Surrogate-model predictions

According to ML-predicted HSE06, Nb on the Si sublattice directly beside one Li atom in an interstitial position in α-quartz SiO2 (remark: shallow levels aren't counted) has a ε(+2/+1) referenced to the valence band edge of 3.38 eV.
At the surrogate HSE06 level, Y on Hf's site next to interstitial O in polar orthorhombic HfO2 (remark: shallow levels aren't counted) shows a ε(+1/-1) referenced to the valence band edge of 1.15 eV.
According to ML-estimated HSE06, the C_O-F_i complex in α-Al2O3 (remark: shallow levels aren't counted) has a 0/-1 charge-state transition energy above the VBM of 3.85 eV.
At the estimated HSE06 level, K on Zr's site next to Ti on Hf's site in Hf0.5Zr0.5O2 in hafnia's polar orthorhombic form, with Hf and Zr in alternate (001) planes (remark: shallow levels aren't counted) shows a transition level for 0/-1 relative to the VBM of 1.07 eV.